Machine-learning estimates, not calculations

[ML-HSE06] monoclinic ZrO2, W on Zr's site next to interstitial Co: binding energy for E_F pinned at the host's own trapped hole's level = -0.88 eV